Machine-learning estimates, not calculations

Compound; Symmetry; Case; Functional; Result
4H-SiC; -; La_Si substitutional defect and C occupying one Si site on neighbouring sites; surrogate HSE06; binding energy of the -1 complex 0.69 eV
monoclinic HfO2; P21/c; N atom at an interstitial site beside Y at a Hf site; ML-predicted HSE06; binding energy of the neutral pair 2.6 eV
α-Al2O3; -; Mg on Al's site next to interstitial Cr; ML-predicted HSE06; binding energy (positive if they attract) (Mg_Al(-1) + Cr_i(+2) → Mg_Al–Cr_i(+1)) 1.18 eV
c-BN; -; nearest-neighbor pair of silicon replacing a boron atom and a silver atom occupying a boron site; ML-estimated HSE06; binding energy (positive if they attract) (Fermi level at mid-gap) 1.42 eV
In0.5Ga0.5As, with In and Ga in alternate (001) planes (the real alloy is mostly random); -; B on the Ga site paired with a Cl atom at an interstitial site; ML-HSE06; pair binding energy for a Fermi level at mid-gap 0.4 eV
HfZrO4; Pc; zinc in place of one hafnium atom beside a B_Zr substitution, an ordered alloy; estimated HSE06; binding energy for B_Zr(-3) + Zn_Hf(-2) → B_Zr–Zn_Hf(-5) -0.2 eV
InGaZnO4; P2/m; complex of Cd on the Zn site and Zn in place of one Ga atom, an ordered alloy; ML-predicted HSE06; binding energy for all-neutral constituents 0.12 eV
wurtzite GaN; P63mc; one Na atom in place of a host Ga atom with the In_Ga substitutional defect as its nearest neighbour; ML-HSE06; energy gain upon In_Ga(0) + Na_Ga(0) → In_Ga–Na_Ga(0) 0.04 eV
wurtzite ZnO; P63mc; Ge_Zn substitution next to In at a Zn site; ML-estimated HSE06; binding energy for E_F pinned at mid-gap -0.9 eV
cubic Y2O3; Ia-3; K-on-Y substitution adjacent to the P-on-Y substitution; surrogate HSE06; binding energy for all-neutral constituents 6.75 eV
hexagonal La2O3; P-3m1; Hf on the La sublattice paired with K substituting for La at nearest-neighbour distance; ML-estimated HSE06; binding energy of the pair in charge state +1 0.65 eV
tetragonal rutile SnO2; -; 1NN complex of substitutional Ta on the Sn site with Ga substituting for O; estimated HSE06; binding energy (positive if they attract) (Ga_O(+3) + Ta_Sn(+1) → Ga_O–Ta_Sn(+4)) -0.83 eV
bixbyite In2O3; -; As on O's site next to interstitial O; ML-predicted HSE06; stabilization energy of the pair in As_O(+1) + O_i(0) → As_O–O_i(+1) 2.39 eV
bulk 2H-WSe2; -; substitutional carbon on the selenium sublattice paired with phosphorus at a selenium site; ML-predicted HSE06; binding energy of the complex formed via C_Se(-2) + P_Se(-1) → C_Se–P_Se(-3) -0.38 eV
β-Si3N4; -; C on N's site next to Te on N's site; surrogate HSE06; neutral-state association energy 3.72 eV
alpha-SnO; -; Sr occupying one Sn site and an extra Mn atom between lattice sites on neighbouring sites; estimated HSE06; energy released by the reaction Sr_Sn(0) + Mn_i(+2) → Sr_Sn–Mn_i(+2) 0.1 eV